Estimates for ideal, clean interfaces

| Compound | Theory | Remark | Work of separation (WoS) [J m-2] |
|---|---|---|---|
| rhombohedral Sb2Te2Se(0001)/rhombohedral YI3(0001) junction | surrogate r2SCAN+rVV10 | - | 0.2 |
| WC-type MoP(10-10)/cubic CsPbBr3(100) junction | surrogate r2SCAN+rVV10 | this method failed a lab check: work of separation | 0.5 |
| orthorhombic Zr3AlN(001)/hexagonal Zr(10-11) junction | surrogate r2SCAN+rVV10 | - | 3.9 |
| cubic RuAl(110)/wurtz-kesterite Ag2ZnSiS4(010) junction | surrogate r2SCAN+rVV10 | this method failed a lab check: work of separation | 1.6 |